Surrogate-model predictions

Ti5Si3 (10−10) (Mn5Si3 structure) covered by Cu3Au (111) by estimated r2SCAN+rVV10 (remark: this method has passed no lab check, and failed one on pairs that react) -> interfacial work of separation 3.2 J/m^2
fcc Cu (100)/tetragonal V5Si3 (110) interface by estimated r2SCAN+rVV10 -> interfacial work of separation 3.6 J/m^2
I4/mcm CuAl2(211) on I4/m Hf5Te4(110) by estimated r2SCAN+rVV10 -> interfacial work of separation 1.5 J/m^2
P6/mmm YGa2(0001) on P41212 SiO2(101) by estimated r2SCAN+rVV10 (remark: this method failed a lab check: work of separation) -> interfacial work of separation 3 J/m^2
Fm-3m BaF2(111) on R-3c LaAlO3(01-12) by estimated r2SCAN+rVV10 -> interfacial work of separation 0.7 J/m^2
AuCu3-type TmIn3 (100)/monoclinic CuNbO3 (110) interface by estimated r2SCAN+rVV10 (remark: this method failed a lab check: work of separation) -> interfacial work of separation 1.9 J/m^2
L12 NbRh3 (110)/rock-salt KF (100) interface by estimated r2SCAN+rVV10 (remark: this method failed a lab check: work of separation) -> interfacial work of separation 0.9 J/m^2
trigonal Zr5Te6 (10-11)/Heusler Co2MnGe (110) interface by estimated r2SCAN+rVV10 -> interfacial work of separation 1.7 J/m^2
F-43m CuBr(110) on Pmc21 ScAlN2(110) [wurtzite (10-10)] by estimated r2SCAN+rVV10 -> interfacial work of separation 1 J/m^2
LaScO3 (001) (orthorhombic perovskite structure) covered by Be (0001) by estimated r2SCAN+rVV10 (remark: this method failed a lab check: a work of adhesion's change between two substrates) -> interfacial work of separation 1.3 J/m^2
cubic Na2S (111)/antifluorite Be2C (111) interface by estimated r2SCAN+rVV10 -> interfacial work of separation 0.3 J/m^2
hexagonal PtSn (10-10)/trigonal CaZn2As2 (0001) interface by estimated r2SCAN+rVV10 (remark: this method failed a lab check: work of separation) -> interfacial work of separation 1 J/m^2